Surrogate-model predictions

Task: estimate the ML-estimated r2SCAN+rVV10 result for a C15 PrPt₂(100)/rhombohedral CdCN₂(11-20) junction (remark: this method failed a lab check: work of separation).
Answer: work of separation 1.83 J/m^2

Q: What does ML-estimated r2SCAN+rVV10 give for a cubic Mo₃Ge(100)/trigonal MgBe₂N₂(0001) junction (remark: this method failed a lab check: work of separation)?
A: The work of separation is 1.38 J/m^2.

Q: What does ML-estimated r2SCAN+rVV10 give for a hexagonal close-packed Os(0001)/cubic Laves phase YRh₂(110) junction?
A: The work of separation is 4.06 J/m^2.

Q: What does ML-estimated r2SCAN+rVV10 give for an A15 Nb₃Te(111)/tetragonal Sr₂ZnN₂(001) junction (remark: this method failed a lab check: work of separation)?
A: The work of separation is 2.34 J/m^2.

Q: What does ML-estimated r2SCAN+rVV10 give for the wurtzite-structured BeO(10−10)–Na(110) interface (remark: this method failed a lab check: a work of adhesion's change between two substrates)?
A: The work of separation is 0.39 J/m^2.

Task: estimate the ML-estimated r2SCAN+rVV10 result for a body-centered cubic Na(111)/6H SiC(0001)B junction (remark: this method failed a lab check: work of separation).
Answer: work of separation 2.3 J/m^2

Q: What does ML-estimated r2SCAN+rVV10 give for a cubic Laves phase YRh₂(111)/trigonal CaMg₂Sb₂(0001) junction (remark: this method failed a lab check: work of separation)?
A: The work of separation is 2.18 J/m^2.

Task: estimate the ML-estimated r2SCAN+rVV10 result for I4/mmm Y2BiO2(001) on Pm-3m ZrIr3(110).
Answer: work of separation 3.5 J/m^2

Q: What does ML-estimated r2SCAN+rVV10 give for a CsCl-type TiRe(110)/α-W(111) junction?
A: The work of separation is 5.11 J/m^2.

Task: estimate the ML-estimated r2SCAN+rVV10 result for a rhombohedral Ni₃C(01-12)/trigonal Ag₂BaS₂(0001) junction (remark: this method failed a lab check: work of separation).
Answer: work of separation 2.13 J/m^2

Task: estimate the ML-estimated r2SCAN+rVV10 result for P63/mmc Ta4AlC3(0001) on Pm-3n Mo3Ge(100).
Answer: work of separation 4.43 J/m^2

Task: estimate the ML-estimated r2SCAN+rVV10 result for Fm-3m SrO(100) on Pnma Sr2Si(001).
Answer: work of separation 0.61 J/m^2

Task: estimate the ML-estimated r2SCAN+rVV10 result for an antiperovskite Ti₃AlC(100)/rhombohedral HgIn(10-14) junction.
Answer: work of separation 2 J/m^2

Task: estimate the ML-estimated r2SCAN+rVV10 result for a hexagonal Ta₅N₆(0001)/rhombohedral ZnGeO₃(0001) junction (remark: this method failed a lab check: work of separation).
Answer: work of separation 3.38 J/m^2

Task: estimate the ML-estimated r2SCAN+rVV10 result for R-3m PtCoO2(01-12) on I4/mmm TaNi2(001).
Answer: work of separation 2.99 J/m^2

Task: estimate the ML-estimated r2SCAN+rVV10 result for Pm-3n V3Si(100) on Pnma MoGe2(001).
Answer: work of separation 4.4 J/m^2

Task: estimate the ML-estimated r2SCAN+rVV10 result for a 4H-CdBr₂(0001)/NaCl-type LuN(100) junction.
Answer: work of separation 0.5 J/m^2

Task: estimate the ML-estimated r2SCAN+rVV10 result for Fm-3m AcH2(111) on I4/mcm Hf2Ge(112).
Answer: work of separation 1.89 J/m^2

Task: estimate the ML-estimated r2SCAN+rVV10 result for a cubic HfO₂(110)/trigonal Nd₂O₂S(0001) junction.
Answer: work of separation 1.71 J/m^2

Q: What does ML-estimated r2SCAN+rVV10 give for Fm-3m TiN(100) on P-3m1 MgI2(0001) (remark: this method failed a lab check: work of separation)?
A: The work of separation is 0.35 J/m^2.

Task: estimate the ML-estimated r2SCAN+rVV10 result for a hexagonal LiPd(10-11)/hexagonal TaS₂(0001) junction.
Answer: work of separation 1.94 J/m^2

Q: What does ML-estimated r2SCAN+rVV10 give for the rock salt-structured NbN(110)–Pt(111) interface (remark: this method has passed no lab check, and failed one on pairs that react)?
A: The work of separation is 4.32 J/m^2.

Q: What does ML-estimated r2SCAN+rVV10 give for Fm-3m ZrN(100) on F-43m InSb(110) (remark: this method failed a lab check: work of separation)?
A: The work of separation is 1.06 J/m^2.

Q: What does ML-estimated r2SCAN+rVV10 give for an ε-Ni₃N(10-11)/orthorhombic Li₂PdO₂(001) junction (remark: this method failed a lab check: work of separation)?
A: The work of separation is 1.59 J/m^2.